Estimated by a model fitted to DFT

ML-r²SCAN+rVV10 gives a ZnS(100) [F-43m]/LaGaO3(001) [Pnma] junction an ideal work of separation (W_sep) of 0.93 J m-2. ML-r²SCAN+rVV10 predicts that a Co2MnSi(110) [Fm-3m]/LaOF(100) [P4/nmm] junction (remark: this method failed a lab check: work of separation) has an ideal work of separation (W_sep) of 1.2 J m-2. ML-r²SCAN+rVV10 predicts that a TbMg(110) [Pm-3m]/Mg2Si(110) [Fm-3m] junction (remark: this method failed a lab check: work of separation) has an ideal work of separation (W_sep) of 1.53 J m-2. ML-r²SCAN+rVV10 predicts that a Cu6Sn5(001) [C2/c]/Rh(110) [Fm-3m] junction has an ideal work of separation (W_sep) of 3.83 J m-2. ML-r²SCAN+rVV10 gives a ScPO4(100) [I4_1/amd]/SrZnO2(001) [Pnma] junction an ideal work of separation (W_sep) of 1.97 J m-2. ML-r²SCAN+rVV10 gives a SrCaSn(100) [Pnma]/LiZnN(110) [F-43m] junction an ideal work of separation (W_sep) of 1.22 J m-2. ML-r²SCAN+rVV10 predicts that P63/mmc Ti2GaN(10-10) on Fm-3m Cu(110) has an ideal work of separation (W_sep) of 1.98 J m-2. ML-r²SCAN+rVV10 gives a TiSb2(112) [I4/mcm]/MnIr(101) [P4/mmm] junction an ideal work of separation (W_sep) of 2.77 J m-2. ML-r²SCAN+rVV10 predicts that a LaRh(010) [Cmcm]/RhTe(10-10) [P6_3/mmc] junction has an ideal work of separation (W_sep) of 1.72 J m-2. ML-r²SCAN+rVV10 predicts that P212121 ZnO2H2(001) on P63/mmc BaNiO3(11-20) has an ideal work of separation (W_sep) of 1.1 J m-2. ML-r²SCAN+rVV10 gives Pm-3m Sr3SnO(100) on P21/m Pt6Si5(001) an ideal work of separation (W_sep) of 2.06 J m-2. ML-r²SCAN+rVV10 predicts that a Sr(0001) [P6_3/mmc]/HfSe2(0001) [P-3m1] junction (remark: this method failed a lab check: work of separation) has an ideal work of separation (W_sep) of 1.32 J m-2.